Formula; Symmetry; Functional; ε(0)
Ir2Se3; R-3c, rhombohedral; ML-r2SCAN meta-GGA; 20.9